Estimates for ideal, clean interfaces

surrogate r2SCAN+rVV10 gives HgIn(10-14)/Fe3Al2Si4(001) a work of separation per unit area of 2.18 J m-2.
surrogate r2SCAN+rVV10 predicts that PtSn2(110)/TaC(100) has a work of separation per unit area of 1.33 J m-2.
surrogate r2SCAN+rVV10 gives ScSe(100)/ZnAl2Se4(100) (remark: this method failed a lab check: work of separation) a work of separation per unit area of 0.6 J m-2.
surrogate r2SCAN+rVV10 gives P63/mmc Re(0001) on R-3 MgPSe3(0001) (remark: this method failed a lab check: work of separation) a work of separation per unit area of 1.94 J m-2.
surrogate r2SCAN+rVV10 gives Fe(110) bonded to Al-terminated 211 MAX-type Nb2AlC(0001) (remark: this method has passed no lab check, and failed one on pairs that react) an interface separation energy of 3.81 J m-2.
surrogate r2SCAN+rVV10 gives PtCoO2(11-20)/NbAs2(001) a work of separation per unit area of 3.28 J m-2.
surrogate r2SCAN+rVV10 gives FePt(101)/CuGaS2(101) (remark: this method failed a lab check: work of separation) a work of separation per unit area of 1.43 J m-2.
surrogate r2SCAN+rVV10 gives Sc2C(01-11)/Ti5Si3(0001) a work of separation per unit area of 2.72 J m-2.
surrogate r2SCAN+rVV10 gives InGaO3(0001)/CsCl(100) a work of separation per unit area of 0.75 J m-2.
surrogate r2SCAN+rVV10 predicts that Fm-3m Pt(110) on Pm-3m Na3OCl(110) (remark: this method failed a lab check: work of separation) has a work of separation per unit area of 1.32 J m-2.
surrogate r2SCAN+rVV10 gives TbHg(111)/PbTe(110) (remark: this method failed a lab check: work of separation) a work of separation per unit area of 1.82 J m-2.
surrogate r2SCAN+rVV10 predicts that PrMg(110)/ZrGe2(010) has a work of separation per unit area of 2.62 J m-2.
surrogate r2SCAN+rVV10 predicts that AuSn4(001)/SiO2(001) (I-42d) (remark: this method failed a lab check: work of separation) has a work of separation per unit area of 0.95 J m-2.
surrogate r2SCAN+rVV10 predicts that HfB2(11-20)/Ag2ZnSnS4(001) (remark: this method failed a lab check: work of separation) has a work of separation per unit area of 1.8 J m-2.
surrogate r2SCAN+rVV10 gives Fd-3m LaPt2(110) on Pm-3m TaIr3(110) a work of separation per unit area of 4.57 J m-2.
surrogate r2SCAN+rVV10 gives Fm-3m Ca(110) on I4/mcm Cr5B3(001) a work of separation per unit area of 2.64 J m-2.
surrogate r2SCAN+rVV10 gives Co(0001) bonded to Si3N4(0001) (α-silicon nitride type) (remark: this method failed its lab check) an interface separation energy of 2.67 J m-2.
surrogate r2SCAN+rVV10 predicts that Ni(111)/B(10-11) (remark: this method failed a lab check: work of separation) has a work of separation per unit area of 4.41 J m-2.
surrogate r2SCAN+rVV10 gives Ta3AlC2(0001)/MgBr2(0001) (remark: this method failed a lab check: work of separation) a work of separation per unit area of 0.2 J m-2.
surrogate r2SCAN+rVV10 gives LuIr2(100)/MgTiO3(01-12) (remark: this method failed a lab check: work of separation) a work of separation per unit area of 2.35 J m-2.
surrogate r2SCAN+rVV10 predicts that P42/nmc ZrO2(101) on Fm-3m RbCl(110) has a work of separation per unit area of 0.57 J m-2.
surrogate r2SCAN+rVV10 predicts that hexagonal Co(0001)/CaPdF6(01-12) (remark: this method failed a lab check: work of separation) has a work of separation per unit area of 2.17 J m-2.
surrogate r2SCAN+rVV10 predicts that YZn(100)/Ni3Ge(100) has a work of separation per unit area of 4.48 J m-2.
surrogate r2SCAN+rVV10 gives La(001) on B-ended YB2(0001) (aluminium diboride structure) (remark: this method has passed no lab check, and failed one on pairs that react) an interface separation energy of 4.46 J m-2.